ML estimates for real and hypothetical materials (not first-principles results):

[ML-G0W0 with spin-orbit coupling] lithium bromide (Fm-3m, No. 225): predicted bandgap energy = 7.66 eV
[ML-HSE06 hybrid DFT] Ag2Mg3F8 (P-3): predicted bandgap energy = 4.27 eV
[ML-HSE06 hybrid DFT] Cu3PdSbSe5 (P3m1): predicted bandgap energy = 0.00 eV
[ML-HSE06 hybrid DFT] ordered Ba8Ge3Te8.5Se5.5 (Cm, No. 8): predicted bandgap energy = 1.49 eV
[ML-HSE06 hybrid DFT] gallium sulfide GaS2 (Fdd2, No. 43): predicted bandgap energy = 2.65 eV
[ML-HSE06 hybrid DFT] C14H15NO7 (P21, No. 4): predicted bandgap energy = 3.97 eV
[ML-HSE06 hybrid DFT] CsTl2I2Br3 (F23, No. 196): predicted bandgap energy = 2.15 eV
[ML-HSE06 hybrid DFT] Ba3Pb2Be4Rh4O17 (C2, No. 5): predicted bandgap energy = 2.04 eV
[ML-GW (G0W0 from r2SCAN)] strontium ruthenium fluoride SrRuF6 (Amm2, No. 38): predicted bandgap energy = 3.60 eV
[ML-HSE06 hybrid DFT] manganese scandium indium sulfide MnScInS3 (Cmcm, No. 63): predicted bandgap energy = 1.83 eV
[ML-HSE06 hybrid DFT] hafnium tin oxide Hf15SnO32 (P1, No. 1): predicted bandgap energy = 5.56 eV
[ML-HSE06 hybrid DFT] rubidium thallium chloride Rb3Tl4Cl8 (C2/m, No. 12): predicted bandgap energy = 0.08 eV